- CuPd (110) bonded to Nb2O5 (111): ML-r2SCAN+rVV10 (remark: this method failed a lab check) W_sep 1.0 J/m^2
- Ti (0001) bonded to InTaO4 (010): ML-r2SCAN+rVV10 (remark: this method failed a lab check) W_sep 3.7 J/m^2
- RuAl (110) bonded to B-terminated AlB2 (0001): ML-r2SCAN+rVV10 (remark: this method failed a lab check) W_sep 4.2 J/m^2
- Al (001) bonded to rutile-type GeO2 (110): ML-r2SCAN+rVV10 (remark: this method failed a lab check) W_sep 1.7 J/m^2
- Pd (001) bonded to VB (111): ML-r2SCAN+rVV10 (remark: this method failed a lab check) W_sep 4.6 J/m^2
- Al3Sc (111) bonded to Si2N2O (110): ML-r2SCAN+rVV10 (remark: this method failed a lab check) W_sep 1.8 J/m^2
- Cu (001) bonded to Ti-terminated Ti2GaC (0001): ML-r2SCAN+rVV10 (remark: this method failed a lab check) W_sep 4.3 J/m^2
- Fe (110) bonded to NbSi2 (0001): ML-r2SCAN+rVV10 (remark: this method failed a lab check) W_sep 4.6 J/m^2
- Ag (001) bonded to Mo-terminated Mo2B (001): ML-r2SCAN+rVV10 (remark: this method failed a lab check) W_sep 3.0 J/m^2
- Au(001) on GeO2(110) (rutile structure): ML-r2SCAN+rVV10 (remark: this method failed a lab check) W_sep 0.9 J/m^2
- Bi(0001) on MoO3(100) (molybdite structure): ML-r2SCAN+rVV10 (remark: this method failed a lab check) W_sep 0.4 J/m^2
- Zn (0001) bonded to C-terminated Ti3AlC (111): ML-r2SCAN+rVV10 (remark: this method failed a lab check) W_sep 2.4 J/m^2
- TiN (001) bonded to LaAlO3 (10−14): ML-r2SCAN+rVV10 (remark: this method failed a lab check) W_sep 1.1 J/m^2
- W (110) bonded to CaO (001): ML-r2SCAN+rVV10 (remark: this method failed a lab check) W_sep 1.1 J/m^2
- La (111) bonded to rutile-type TiO2 (110): ML-r2SCAN+rVV10 (remark: this method failed a lab check) W_sep 3.1 J/m^2
- Cu3Au (111) bonded to ZrSiO4 (101): ML-r2SCAN+rVV10 (remark: this method failed a lab check) W_sep 1.0 J/m^2
- Cu3Au (111) bonded to Sr-terminated SrSnO3 (010): ML-r2SCAN+rVV10 (remark: this method failed a lab check) W_sep 0.8 J/m^2
- Cu (001) bonded to BaWO4 (101): ML-r2SCAN+rVV10 (remark: this method failed a lab check) W_sep 0.5 J/m^2
- Co(0001) on ZnO(11−20) (wurtzite structure): ML-r2SCAN+rVV10 (remark: this method failed a lab check) W_sep 1.7 J/m^2
- Al3Sc (111) bonded to InTaO4 (010): ML-r2SCAN+rVV10 (remark: this method failed a lab check) W_sep 1.8 J/m^2
- Cu3Au(111) on Mo-ended MoB2(0001) (rhombohedral MoB2 structure): ML-r2SCAN+rVV10 (remark: this method failed a lab check) W_sep 3.9 J/m^2
- Fe (110) bonded to ZrO2-terminated BaZrO3 (001): ML-r2SCAN+rVV10 (remark: this method failed a lab check) W_sep 1.5 J/m^2
- Rh (001) bonded to ZrN (001): ML-r2SCAN+rVV10 (remark: this method failed a lab check) W_sep 4.0 J/m^2
- Na (110) bonded to V2C (110): ML-r2SCAN+rVV10 (remark: this method failed a lab check) W_sep 1.3 J/m^2